Estimates, from a fitted model

For each compound: ML-estimated electronic dielectric constant; ML-estimated band gap [electron-volts]; ML-estimated formation enthalpy per atom [eV atom⁻¹]
Cl9 Hf2 Na1 is 3.0 5.01 -2.11
Cl2 Cr1 La2 O6 Pd1 is 4.4 1.64 -2.51
Br4 S7 Te3 is 6.4 1.88 -0.13
H5Au2CICl6 is 3.6 2.75 -0.37
Ba1 Cu3 O12 Ti4 is 6.2 1.77 -2.61
Au2 Se3 is 13 0.93 0.00
Co2 O3 is 8 1.51 -1.27
Sc2 Se3 (Fddd, no. 70) is 8 1.53 -1.91
Cr1 Ho3 S6 is 7.9 1.35 -1.98
NiBi0.15Sb1.85Te4 (R-3m) is 36 0.19 -0.17
Fe4 Hg1 S8 Se1 Si2 is 7.5 1.26 -0.62
Ba1 Ge1 Mg1 Se4 is 5.3 2.48 -1.28
F7 Rb3 Zr1 is 2.0 8.08 -3.54
Nb1 Rh1 S4 (P42/mnm, no. 136) is 15 0.86 -0.85
Tm2FeS4 is 6.0 1.59 -1.79
La1 O3 Sm1 is 4.3 5.15 -3.78
F1 N1 Zr1 is 5.2 3.14 -2.80
Al2 Mg2 S5 is 4.9 4.38 -1.54
Co1 Dy1 O6 W1 is 5.1 1.99 -2.50
GaO2Rb is 2.9 4.88 -2.14
Gd2 S5 Ti1 is 10 1.22 -2.00
Fe2 O8 Sb3 is 4.6 1.85 -1.55
La1 P2 Sb1 Sn3 is 21 0.28 -0.53
Br5 Cs1 Pb1 Sr1 is 3.5 3.50 -1.77